Rough figures, taken from calculations and perturbed at random.

The approximate HSE06 + SOC result for the conduction-band edge of the second layer above that of the first layer of the Al0.5625In0.4375P/GaAs interface, coherently strained to (001)-oriented GaAs is about 0.06 eV.
For the conduction-band edge of the second layer above that of the first layer of GaAs/In0.875Al0.125P on GaAs(001), approximate HSE06 + SOC yields -0.14 eV.
We consider a gallium–titanium defect pair (Ga_Hf–Ti_Hf) in HZO (No. 7, ordered alloy structure) (remark: the host may rearrange around Ga_Hf–Ti_Hf(+1); the host may rearrange around Ga_Hf–Ti_Hf(+2)), for which the approximate PBE0 (2+/+) charge transition level above the VBM is about 1.01 eV.
Evaluating the ΦBn shift for substitutional P on Si site 3 (4 Si neighbours) in plane 5 of the a-Ti0.50(Si,Ge)0.50/Si0.5Ge0.5 interface (wide sample 4) with approximate HSE06 + SOC gives about -0.27 eV.
Modelling a beryllium–carbon defect pair (Be_Ga–C_As) in cubic gallium arsenide with approximate DFT-HSE06, one finds that the binding energy Eb (energy cost of separating the pair) for Fermi level at the valence band maximum is -0.69 eV.
For reference, the approximate DFT-r2SCAN 3D migration barrier for Ru migration by the vacancy mechanism in TaC (Fm-3m, rock-salt, on Ta's site, paired with a vacancy of Ta) (remark: The lowest form has the vacancy as far from the guest as the definition allows, so they may repel, and be kept together only by the definition) is 4.8 eV.
We consider the CdSe0.5625S0.4375/CdS interface, coherently strained to (001)-oriented InP, for which the approximate HSE06 + SOC valence-band edge of the first layer above that of the second layer is about 0.6 eV.
The entry for a carbon–carbon defect pair (C_Al–C_Al) in sapphire (alumina) (remark: the host may rearrange around C_Al–C_Al(0); C_Al–C_Al(0) may not be converged) records the approximate DFT-HSE06 metastable (0/−) charge transition level above the VBM as 6.05 eV.
The approximate DFT-r2SCAN result for the segregation energy E_seg from the In0.5Ga0.5As interior of substitutional Zn on the Al, Ga or In site at the In0.5Al0.5As/In0.5Ga0.5As(001) heterointerface (incorporated dose: 1.44x10^14 at/cm2) is about 0.07 eV.
For an antimony–tin defect pair (Sb_Ge–Sn_Ge) in diamond-cubic germanium (No. 227), the binding energy Eb (energy cost of separating the pair) for Fermi level at the conduction band minimum expected from approximate DFT-HSE06 is about -0.01 eV.
For the 2D heterostructure In2Se3-tet/MoSeTe (remark: this method failed a lab check: barrier for holes), the valence-band edge of the bottom layer above that of the top layer at the approximate r2SCAN+rVV10 with HSE06 band edges level of theory is about 0.6 eV.
Estimated change in band lineup (In0.5Al0.5P minus In0.5Ga0.5P) for B in place of Al, Ga or In at the interface of In0.5Al0.5P on In0.5Ga0.5P(001) (1.55×10¹⁴ per cm²) (approximate DFT-HSE06): about 0.00 eV.
The short answer is that the approximate r2SCAN+rVV10 with HSE06 band edges conduction-band edge of the film above that of the substrate for the SiC2N4(100) (Pn-3m)/KLuS2(0001) (R-3m) heterointerface is about -1.57 eV.
The approximate r2SCAN+rVV10 with HSE06 band edges result for the conduction-band edge of the film above that of the substrate of the TaRuSb(110) (F-43m)/Cu2O(110) (Pn-3m) heterointerface is about 0.5 eV.
Estimated binding energy Eb (energy cost of separating the pair) for neutral defects for an yttrium–oxygen defect pair (Y_Al–O_i) in α-alumina (No. 167) (approximate DFT-HSE06): 0.86 eV.
Question: For an oxygen divacancy (V_O–V_O) in cassiterite (tin dioxide), what is the binding energy Eb (energy cost of separating the pair) for neutral defects in approximate DFT-HSE06? Answer: 0.88 eV.
